Surrogate-model predictions

a NiSi(001) [Pnma]/Ba4As2O(001) [I4/mmm] stack was studied in ML-estimated r2SCAN+rVV10 (remark: this method failed a lab check: work of separation), where its work of separation per unit area equals 1.57 J/m2.